Approximate values from a learned model for known or invented materials:

| Crystal | Space group | Method | Vibrational contribution to the free energy at 200 K [meV/atom] |
|---|---|---|---|
| Co3Ir6S9Se7Zr2 | Imm2 | ML-DFT (r2SCAN) | 21.8 |
| Ca3Ir4V4 | I-43m | ML-DFT (r2SCAN) | 8.3 |
| LaPSi | I41md | ML-DFT (r2SCAN) | 18.6 |
| Am7O12Sc | C2/c | ML-DFT (r2SCAN) | 30.8 |
| Al4As3InN3Na3 | R-3m | ML-r2SCAN+rVV10 | 38.0 |
| FeO5SrTa | C2/c | ML-r2SCAN+U | 50.6 |
| BaLi2O4Si | P3121 | ML-DFT (r2SCAN) | 68.5 |
| CaAsP2 | P-1 | ML-DFT (r2SCAN) | 23.0 |